Surrogate-model predictions

ML-estimated HSE predicts that a N–Hf defect pair (N_{O}–Hf_{Sc}) in cubic Sc2O3 (Ia-3, cubic) has an E_b (neutral defects, > 0 is attractive) of 3.7 eV.
ML-predicted HSE predicts that a Mn–Be defect pair (Mn_{Ga}–Be_{Ga}) in beta-Ga2O3 (C2/m, monoclinic) has an E_b (Be_{Ga}^- + Mn_{Ga}^0 -> (Be_{Ga}-Mn_{Ga})^-, > 0 is attractive) of 0.13 eV.
ML-predicted r²SCAN gives Te migration by the interstitial mechanism in GaN (P63mc) (wurtzite, charge +4) a migration barrier of 1.77 eV.
ML-predicted HSE predicts that the vanadium interstitial adjacent to a Sr-on-Al substitution in wurtzite AlN (P63mc, hexagonal) has an E_b (Fermi level at the valence band maximum, > 0 is attractive) of 0.24 eV.
ML-r²SCAN predicts that Pd diffusing interstitially in GaAs (F-43m, cubic) (zinc-blende, neutral charge state) has a migration barrier of 0.36 eV.
ML-r²SCAN gives As diffusing interstitially in WS2 (P63/mmc, hexagonal) (bulk 2H, 3+ charge state) a migration barrier of 1.27 eV.
surrogate HSE predicts that an O–Lu defect pair (O_{i}–Lu_{Hf}) in ferroelectric orthorhombic HfO2 has an E_b (Lu_{Hf}^0 + O_{i}^2+ -> (Lu_{Hf}-O_{i})^2+, > 0 is attractive) of 0.67 eV.
ML-estimated HSE predicts that a Be–As defect pair (Be_{Ti}–As_{Ti}) in anatase TiO2 (I41/amd, tetragonal) (remark: shallow levels aren't counted) has a transition level (+/-) above E_v of 1.19 eV.
ML-HSE gives a Fe–P defect pair (Fe_{i}–P_{O}) in A-type La2O3 (remark: shallow levels aren't counted) a transition level (5+/3+) above E_v of 2.02 eV.
ML-HSE gives vacancy-mediated Te diffusion on the P sublattice in GaP (F-43m, cubic) (zinc-blende, neutral charge state) a migration barrier of 3.12 eV.
surrogate HSE predicts that a N–Si defect pair (N_{i}–Si_{O}) in cuprite (Cu2O) has an E_b (Fermi level at the valence band maximum, > 0 is attractive) of 1.56 eV.
ML-estimated HSE predicts that a N–Mg defect pair (N_{i}–Mg_{Si}) in 4H-SiC (P63mc, hexagonal) has an E_b (neutral defects, > 0 is attractive) of 2.4 eV.
ML-predicted HSE predicts that a Mg–As defect pair (Mg_{Si}–As_{Si}) in diamond cubic Si (Fd-3m, cubic) has an E_b (Fermi level at the conduction band minimum, > 0 is attractive) of 1.43 eV.
estimated HSE gives a vacancy–Te defect pair (Va_{O}–Te_{O}) in HfZrO4 (Pc, monoclinic) (ordered alloy structure) (remark: shallow levels aren't counted) a transition level (4+/2+) above E_v of 1.69 eV.
ML-HSE gives an I–Al defect pair (I_{O}–Al_{Si}) in Si2N2O (Cmc21, orthorhombic) an E_b (Al_{Si}^0 + I_{O}^+ -> (Al_{Si}-I_{O})^+, > 0 is attractive) of 1.78 eV.
ML-predicted HSE predicts that a Li–Se defect pair (Li_{i}–Se_{P}) in zinc-blende InP (F-43m, cubic) has an E_b (Se_{P}^+ + Li_{i}^+ -> (Se_{P}-Li_{i})^2+, > 0 is attractive) of -0.4 eV.